Estimates for ideal, clean interfaces

Within surrogate r2SCAN+rVV10, a KF(100)/BaMg₂As₂(0001) stack is found to have an ideal work of separation (W_sep) of 0.7 J m-2.
Within surrogate r2SCAN+rVV10, a LiPd(101̄0)/Pa(101) stack is found to have an ideal work of separation (W_sep) of 4.3 J m-2.